B6 Mg2 Ru1 Zn1 (R3, #146) was studied in ML-r²SCAN, where its plasma frequency equals 2.29 eV.
Within ML-r²SCAN, La1 N1 Rh3 (Pm3̄m, #221) is found to have a plasma frequency of 4.31 eV.
Within ML-r²SCAN, Co1 Cu1 Pt2 (P6̄m2, #187) is found to have a plasma frequency of 6.64 eV.
Ba2PdAu3Ga4 (P-4m2) was studied in ML-r²SCAN, where its plasma frequency equals 4.27 eV.
Mo1 Pd8 Ti2 (P4̄m2, #115) was studied in ML-r²SCAN, where its plasma frequency equals 3.01 eV.
Within ML-r²SCAN, Al1 C4 Mn3 Si14 Y8 (Pm, #6) is found to have a plasma frequency of 2.04 eV.
TiInRu4 (P4/mnc) was studied in ML-r²SCAN, where its plasma frequency equals 3.97 eV.
Fe1 Nb2 Ti2 (I4/mmm, #139) was studied in ML-r²SCAN, where its plasma frequency equals 4.50 eV.
Within ML-r²SCAN, LaScS (Pmmn) is found to have a plasma frequency of 2.75 eV.
Within ML-r²SCAN, ZrMg6Al5 (Pmm2) is found to have a plasma frequency of 4.21 eV.
Within ML-r²SCAN, Eu1 Ge3 Ni1 (I4mm, #107) is found to have a plasma frequency of 3.65 eV.
Within ML-r²SCAN, Co9 Eu1 Si5 Sr1 (P6̄2m, #189) is found to have a plasma frequency of 2.02 eV.
Within ML-r²SCAN, ScPt2Ag8 (C2/m) is found to have a plasma frequency of 4.51 eV.
Within ML-r²SCAN, LuFeAg (P4/nmm) is found to have a plasma frequency of 4.07 eV.
Within ML-r²SCAN, ordered MgSn₁.₅Ge₂.₅ (Ibam, #72) is found to have a plasma frequency of 3.81 eV.
B8 Cr2 Hf3 V1 (Immm, #71) was studied in ML-r²SCAN, where its plasma frequency equals 2.52 eV.
Ir1 Ta2 Te6 (Pc, #7) was studied in ML-r2SCAN+rVV10, where its plasma frequency equals 1.74 eV.
Within ML-r²SCAN, Ba1 Cu1 Ge3 Ni3 Sb2 (R3̄, #148) is found to have a plasma frequency of 3.66 eV.
Al8 Ir2 Ti1 (Immm, #71) was studied in ML-r²SCAN, where its plasma frequency equals 3.09 eV.
Al1 Ir1 Ru1 V1 (F4̄3m, #216) was studied in ML-r²SCAN, where its plasma frequency equals 2.66 eV.
Au3 Na5 (I4/mcm, #140) was studied in ML-r²SCAN, where its plasma frequency equals 3.76 eV.
Cd2 Li3 O3 (Immm, #71) was studied in ML-r²SCAN, where its ħω_p (r²SCAN) equals 3.06 eV.
Ag1 Hf1 Mo1 (P4/nmm, #129) was studied in ML-r²SCAN, where its plasma frequency equals 4.23 eV.
Within ML-r²SCAN, Mn4 Ti5 V1 (P4/mmm, #123) is found to have a plasma frequency of 3.57 eV.
Co2 Ni1 P1 Sb1 (Pca2₁, #29) was studied in ML-r²SCAN, where its plasma frequency equals 2.30 eV.
Within ML-r²SCAN, Al4 Au1 U1 (F4̄3m, #216) is found to have a plasma frequency of 2.47 eV.
Ag3 Ga3 Zr2 (P2₁/c, #14) was studied in ML-r²SCAN, where its plasma frequency equals 3.22 eV.
Sn2GeAs2 (R-3m) was studied in ML-r²SCAN, where its plasma frequency equals 6.51 eV.
Within ML-r2SCAN+rVV10, Tb4Sb3 (I-43d) is found to have a plasma frequency of 2.32 eV.
Within ML-r²SCAN, Ni2 Sc3 Zn1 (P4/mmm, #123) is found to have a plasma frequency of 5.15 eV.
Ge2 Rh1 Sr2 (C2/m, #12) was studied in ML-r²SCAN, where its plasma frequency equals 2.67 eV.
Within ML-r²SCAN, Mg4Ti7Sn7Te10P10 (C2) is found to have a plasma frequency of 0.95 eV.